Within ML-HSE06 + spin-orbit coupling, the In$_{0.5}$Al$_{0.1875}$Ga$_{0.3125}$As/Hg$_{0.375}$Cd$_{0.625}$S$_{0.6875}$Te$_{0.3125}$ heterojunction, pseudomorphic on ZnTe(001) (remark: this method failed a lab check) is found to have a conduction band offset (second layer relative to the first layer) of -0.23 eV.
Within ML-r2SCAN+rVV10 with HSE06 band edges, cubic CaO(100)/monoclinic ZrO$_2$(110) is found to have a valence band offset (film relative to the substrate) of 0.37 eV.
monoclinic Ba3CuB3F17 (space group #12) was studied in ML-DFT (r2SCAN), where its optical permittivity ε$_{opt}$ equals 2.21.
a-Nb$_2$O$_5$–TiO$_2$ (68.1 mol% Nb$_2$O$_5$, 31.9 mol% TiO$_2$) was studied in ML-r2SCAN with HSE06's shift (remark: a learned potential made the glass; this method failed a lab check), where its predicted Tauc-plot optical bandgap equals 4.12 eV.
Within ML-r2SCAN with HSE06 band edges, the interface between PtTe and AlGaN$_2$(10-10) (remark: this method failed a lab check) is found to have an n-type Schottky barrier of 2.24 eV.
Within ML-hybrid DFT (HSE06), Sr5Nb4O15 (space group P-3m1) is found to have a predicted electronic band gap of 4.10 eV.
Within ML-r2SCAN, quasi-harmonic to first order, orthorhombic ScPt$_2$Al$_4$ (space group Pnma, No. 62) is found to have a r²SCAN orientation-averaged coefficient of linear thermal expansion at room temperature of 9.7 ×10⁻⁶ K⁻¹.
Within ML-DFT (r2SCAN), monoclinic zinc sulfate (space group P2/c, No. 13) is found to have a ΔH$_f$ of -1.43 eV per atom.
Within ML-r2SCAN+rVV10 with HSE06 band edges, a P-for-Se substitution (P$_\text{Se}$) in tetragonal Cd$_4$BeSe$_5$ (space group I-4, No. 82) (optimal growth conditions for forming the defect) (remark: further charges may be stable) is found to have a formation energy (E$_F$ = E$_g$/2) of 0.92 eV.
Within ML-DFT (r2SCAN), the largely disordered La$_3$Ru–a-Al$_2$O$_3$ interface (remark: a learned potential made the glass) is found to have a work of separation W$_{sep}$ without relaxation of 3.56 J/m^2.
A (010) slab of orthorhombic BeSiP$_2$ (space group Pca2$_1$, No. 29) was studied in ML-DFT (r2SCAN), where its surface energy per unit area equals 1.03 J/m^2.
a-HfO$_2$-SnO$_2$ (molar ratio 89:11) was studied in ML-r2SCAN+rVV10 (remark: a learned potential made the glass), where its Young's modulus equals 148 GPa.
amorphous Sn69La20As11 oxide was studied in ML-DFT (r2SCAN) (remark: a learned potential made the glass), where its static dielectric constant equals 15.6.
F on O's site in AlSiO3 (space group P-31m) was studied in ML-hybrid DFT (HSE06) (remark: further charges may be stable), where its donor level (+1/0) above E$_v$ equals 4.42 eV.
tetragonal MnPd$_2$Pt$_9$Au (space group P4/mmm, No. 123) was studied in ML-DFT (r2SCAN), where its orientation-averaged linear expansion coefficient α(300 K) equals 10.0 ×10⁻⁶ K⁻¹.
A (10-13) slab of hexagonal HfVMo$_2$ (space group P6$_3$/mmc, No. 194) was studied in ML-DFT (r2SCAN), where its E$_{vac}$ − E$_F$ equals 3.87 eV.